## P-4m2 AlInP2(100) [zincblende (110)]/Pm-3m BaSnO3(100)
ML-r²SCAN+rVV10 with HSE06 band edges results
barrier height for holes going from AlInP2 to BaSnO3: 2.3 eV

## P-4m2 HgCdTe2(001) [zincblende (100)] on P-43m Cu3TaS4(110), fit 2
ML-r²SCAN+rVV10 with HSE06 band edges results
barrier height for holes going from HgCdTe2 to Cu3TaS4: 0.4 eV

## I4/mmm Ca4Bi2O(001) on I4/mmm BaO2(001)
ML-r²SCAN+rVV10 with HSE06 band edges results
barrier height for holes going from Ca4Bi2O to BaO2: 3.2 eV

## P-4m2 AlInP2(112) [zincblende (110)]/I-42d CuBSe2(110)
ML-r²SCAN+rVV10 with HSE06 band edges results
barrier height for holes going from AlInP2 to CuBSe2: -0.4 eV

## Pnma SrIn2O4(001) on P63/mmc WSe2(0001)
ML-r²SCAN+rVV10 with HSE06 band edges results
barrier height for holes going from SrIn2O4 to WSe2: -1.8 eV

## Pca21 CoAsS(120)/Pm-3m PbTiO3(100)
ML-r²SCAN+rVV10 with HSE06 band edges results
barrier height for holes going from CoAsS to PbTiO3: 0.2 eV

## P63mc AlN(11-20) on P43212 ZnP2(001)
ML-r²SCAN+rVV10 with HSE06 band edges results
barrier height for holes going from AlN to ZnP2: -1.6 eV

## Fm-3m SrCl2(111)/P-3m1 Ho2O2Se(0001)
ML-r²SCAN+rVV10 with HSE06 band edges results
remark: 4f levels left out
barrier height for holes going from SrCl2 to Ho2O2Se: -3.0 eV

## Pm-3m SrTiO3(100)/R-3m RbTmO2(0001)
ML-r²SCAN+rVV10 with HSE06 band edges results
remark: 4f levels left out
barrier height for holes going from SrTiO3 to RbTmO2: -2.4 eV

## P-3c1 Mg4Nb2O9(0001)/F-43m GaAs(100)
ML-r²SCAN+rVV10 with HSE06 band edges results
barrier height for holes going from Mg4Nb2O9 to GaAs: -3.8 eV

## C2/c CaGa4O7(100)/P42/nmc ZrO2(001)
ML-r²SCAN+rVV10 with HSE06 band edges results
barrier height for holes going from CaGa4O7 to ZrO2: 0.7 eV

## Fm-3m NaBr(110)/Immm CsS(011)
ML-r²SCAN+rVV10 with HSE06 band edges results
barrier height for holes going from NaBr to CsS: -2.4 eV

## P2/c YTaO4(001)/C2/c Ta2O5(100), coincidence cell 3
ML-r²SCAN+rVV10 with HSE06 band edges results
barrier height for holes going from YTaO4 to Ta2O5: -0.2 eV

## Pm-3m ScF3(100)/P2/c ScNbO4(010)
ML-r²SCAN+rVV10 with HSE06 band edges results
barrier height for holes going from ScF3 to ScNbO4: -2.2 eV

## R-3m CdCN2(01-12)/Fd-3m Ge(110)
ML-r²SCAN+rVV10 with HSE06 band edges results
barrier height for holes going from CdCN2 to Ge: -1.8 eV

## P63/mmc CaIn2P2(0001)/I4/mmm BaO2(001)
ML-r²SCAN+rVV10 with HSE06 band edges results
barrier height for holes going from CaIn2P2 to BaO2: 2.2 eV

## Ia-3 Dy2O3(110)/Pn-3m Cu2O(110)
ML-r²SCAN+rVV10 with HSE06 band edges results
remark: 4f levels left out
barrier height for holes going from Dy2O3 to Cu2O: -2.2 eV

## Cmc21 SrBi2Ta2O9(100)/Pnma La2TiO5(100)
ML-r²SCAN+rVV10 with HSE06 band edges results
barrier height for holes going from SrBi2Ta2O9 to La2TiO5: -0.1 eV

## P3221 SiO2(10-11)/Pnma LaScO3(110)
ML-r²SCAN+rVV10 with HSE06 band edges results
barrier height for holes going from SiO2 to LaScO3: -1.9 eV

## Fm-3m K2PtCl6(100)/Fm-3m LiF(100)
ML-r²SCAN+rVV10 with HSE06 band edges results
barrier height for holes going from K2PtCl6 to LiF: 2.9 eV

## Fm-3m PbS(110) on Fdd2 Au2O3(110), fit 2
ML-r²SCAN+rVV10 with HSE06 band edges results
barrier height for holes going from PbS to Au2O3: 1.2 eV

## P-3m1 MgI2(0001) on P6322 CaTa4O11(10-12)
ML-r²SCAN+rVV10 with HSE06 band edges results
barrier height for holes going from MgI2 to CaTa4O11: 0.8 eV

## F-43m ZnS(110)/Pnma PbBr2(100)
ML-r²SCAN+rVV10 with HSE06 band edges results
barrier height for holes going from ZnS to PbBr2: 0.8 eV

## Pmc21 InGaN2(100) [wurtzite (11-20)] on Fm-3m GeTe(110)
ML-r²SCAN+rVV10 with HSE06 band edges results
barrier height for holes going from InGaN2 to GeTe: -1.8 eV

## P63/mmc K3Bi(0001)/I4/mmm Ca4Bi2O(001)
ML-r²SCAN+rVV10 with HSE06 band edges results
barrier height for holes going from K3Bi to Ca4Bi2O: -0.1 eV

## Pm-3m Ca3BiN(110)/Pm-3m BaSnO3(110)
ML-r²SCAN+rVV10 with HSE06 band edges results
barrier height for holes going from Ca3BiN to BaSnO3: 3.4 eV

## C2/c Bi2Se3O10(100) on F-43m InP(110)
ML-r²SCAN+rVV10 with HSE06 band edges results
barrier height for holes going from Bi2Se3O10 to InP: -2.6 eV

## P-3m1 MgCl2(0001) on F-43m InP(100)
ML-r²SCAN+rVV10 with HSE06 band edges results
barrier height for holes going from MgCl2 to InP: -4.2 eV

## Fd-3m MgAl2O4(100)/Cm ScAl3N4(010) [wurtzite (11-20)]
ML-r²SCAN+rVV10 with HSE06 band edges results
barrier height for holes going from MgAl2O4 to ScAl3N4: -2.0 eV

## Pnnm Bi2O2S(021) on P42/mnm MgF2(100)
ML-r²SCAN+rVV10 with HSE06 band edges results
barrier height for holes going from Bi2O2S to MgF2: 5.3 eV

## R-3m Sb2Te2Se(0001)/Pnnm FeSe2(010), coincidence cell 2
ML-r²SCAN+rVV10 with HSE06 band edges results
barrier height for holes going from Sb2Te2Se to FeSe2: 0.4 eV

## P63/mmc YCuO2(10-10)/Pnnm FeSe2(010)
ML-r²SCAN+rVV10 with HSE06 band edges results
barrier height for holes going from YCuO2 to FeSe2: -0.8 eV